Estimates, from a fitted model

# ML-estimated high-frequency dielectric constant; ML-estimated thermal conductivity [W/(cm K)]
Cd0.97Zn0.03As2 | 11.2 0.0193
ZnCu2SnSe2.77S1.23 | 8.4 0.0261
Na2Nb2Zn3O9 | 3.76 0.0235
Y0.95Ho0.05F3 | 2.38 0.0367
Ho2Se3 | 6.8 0.0198
Zn0.72Fe0.28S | 5.6 0.0439
GeC | 7.3 5.4
CsLaSe2 | 4.84 0.0146
tetragonal PbZr0.87Ti0.13O3 (P4mm) | 5.5 0.0158
CoSnCl6 | 3.42 0.0124
Ba2Ca2Fe12O22 | 4.64 0.0405
Lu2Sc6Te2P24Ru9 | 16.4 0.0406
M'-EuTaO4 | 4.39 0.0440
monoclinic MgBr2C4O4 (C2/c) | 2.55 0.0283
CuBi2O6 | 8.1 0.063
TeS3 | 7.6 0.0160